Output of a DFT surrogate

CaP2O6 [P-31m], F on O's site by ML-HSE06 hybrid DFT (remark: further charges may be stable) → (1+/0) charge transition level above the VBM 5.6 eV
SrScSi4N7 [P6_3mc], (11-20) surface plane, from the bulk band edges by ML-HSE06 hybrid DFT → ionisation energy 6.8 eV
Ag2SiTe3 [Cc], Si vacancy by ML-r2SCAN+rVV10 with HSE06 band edges (remark: further charges may be stable) → acceptor ionization energy (0/1−) 0.4 eV
CdTe0.25S0.75/Ga0.6875Al0.3125Sb heterojunction, strained to InP (001) by ML-HSE06+SOC (remark: this method failed a lab check) → conduction band offset Ec(second layer) − Ec(first layer) 0.9 eV
Na3In2 [R-3m] by ML-r2SCAN meta-GGA → predicted VBM–CBM gap 0.0 eV
C34H22N4O8 [C2/c] by ML-r2SCAN meta-GGA → static dielectric constant κ 4.3
Ca3Pt2Al4 [C2/m], (010) surface plane by ML-r2SCAN meta-GGA → specific surface energy 1.1 J/m^2
CaZrF6 [Cmme], F vacancy, growth conditions giving the lowest defect formation energy by ML-r2SCAN with HSE06 band edges (remark: further charges may be stable) → ΔHf (EF = E_VBM + Eg/2) -1.9 eV
Cd0.125Zn0.875Se/Ga0.3125In0.6875P heterojunction, strained to InP (110) by ML-HSE06+SOC (remark: this method failed a lab check) → conduction band offset Ec(second layer) − Ec(first layer) -0.1 eV
Im-3m K(110) on P4/nmm LaOF(100) by ML-r2SCAN+rVV10 with HSE06 band edges (remark: this method failed a lab check) → electron Schottky barrier 1.8 eV
LiCuO [I4_1/acd] by ML-r2SCAN meta-GGA → static dielectric constant κ 8
amorphous Al0.63Ti0.22La0.15Ox by ML-r2SCAN+rVV10 (remark: a learned potential made the glass) → E 127 GPa